# Output of a DFT surrogate for known or invented materials (not first-principles results)

[ML-DFT-r2SCAN] (102) CdBeTe2 surface [I-42d]: VBM depth below vacuum = 5.58 eV